Rough figures, taken from calculations and perturbed at random.

Applied to a TiSi contact to Si(001), with interfacial La (remark: this method failed its lab check), approximate r²SCAN with HSE06 band edges gives the n-type Schottky barrier as about 0.4 eV.
The table lists the approximate r²SCAN with HSE06 band edges n-type Schottky barrier for a WSi2 contact to InGaAs2(001) (remark: this method failed a lab check: a barrier's change between two contacts on one III–V crystal; this method failed a lab check: a barrier's change between two nitrides or other such compounds on Si or Ge) as -0.15 eV.
Modelling the Ta0.6Mg0.4O1.9–GaN interface (remark: a learned potential made the glass; this method failed a lab check: barrier for electrons) with approximate r²SCAN with hybrid band edges, one finds that the conduction band offset (Ta0.6Mg0.4O1.9 relative to GaN) is 1.84 eV.
The short answer is that the approximate r²SCAN+rVV10 with HSE06 band edges n-type Schottky barrier for Cr(110) on YF3(111) (β-YF3 structure) is about 3.46 eV.
Based on approximate r²SCAN+rVV10 with HSE06 band edges, the n-type Schottky barrier for R-3m Pt3Te4(0001) on Pnma SrZnO2(001) (remark: this method failed a lab check: a barrier's change between two metals on one substrate) is estimated at 2.3 eV.
Density functional theory with approximate r²SCAN with hybrid band edges puts the conduction band offset (Ta2Ti2O9 relative to GaSb) for the Ta2Ti2O9–GaSb interface (remark: a learned potential made the glass; this method failed its lab check) at about 1.00 eV.
Entry for an YIr2 contact to AlP(001) (remark: this method failed its lab check): approximate r²SCAN with HSE06 band edges n-type Schottky barrier = 0.51 eV.
With exchange and correlation described by approximate r²SCAN+rVV10 with HSE06 band edges, the n-type Schottky barrier for Ir3Ge7(100)/MgO(100) (remark: this method failed a lab check: a barrier's change between two metals on one substrate) is 3.09 eV.
At the approximate r²SCAN+rVV10 with HSE06 band edges level, the n-type Schottky barrier for ScSi(010)/BeTe(110) (remark: this method failed a lab check: a barrier's change between two metals on one substrate) is 1.1 eV.
For a system consisting of MnAs(10-11)/SiO2(001) [P41212] (remark: this method failed a lab check: a barrier's change between two metals on one substrate), the approximate r²SCAN+rVV10 with HSE06 band edges n-type Schottky barrier is 3.24 eV.
With approximate r²SCAN+rVV10 with HSE06 band edges, the n-type Schottky barrier for YNi2(111)/SiSe2(010) (remark: this method failed a lab check: a barrier's change between two metals on one substrate) is 1.09 eV.
Entry for TaO2(100)/LaOCl(001) (remark: this method failed a lab check: a barrier's change between two metals on one substrate): approximate r²SCAN+rVV10 with HSE06 band edges n-type Schottky barrier = about 1.96 eV.
Approximate r²SCAN with HSE06 band edges | TaGe2 on GaP(110) (remark: this method failed a lab check: a barrier's change between two contacts on one III–V crystal; this method failed a lab check: a barrier's change between two nitrides or other such compounds on Si or Ge) | n-type Schottky barrier | about 1.15 eV
Approximate r²SCAN with HSE06 band edges n-type Schottky barrier for an Y3Au2 contact to Si(110) (remark: this method failed its lab check): 0.2 eV.
For the Al0.6Sc0.4O1.5–4H-SiC interface (remark: a learned potential made the glass; this method failed a lab check: barrier for electrons), we find the approximate r²SCAN with hybrid band edges conduction band offset (Al0.6Sc0.4O1.5 relative to 4H-SiC) to be about 0.71 eV.
[approximate r²SCAN with HSE06 band edges] The n-type Schottky barrier for a TaSn2 contact to GaAs(001) (remark: this method failed its lab check) is about 0.62 eV.
